ML estimates for possibly hypothetical materials:

compound, symmetry, functional, resistivity ρ at 300 K [μΩ cm]
Hf3Ir2Zn, P4/mmm, ML-DFT (r2SCAN), 33.5
LuSc2O2, F222, ML-DFT (r2SCAN), 73
Y4Ir7Si6, Im-3m, ML-DFT (r2SCAN), 45.3
Ti4Mn3P4WAu4, P4/nmm, ML-DFT (r2SCAN), 69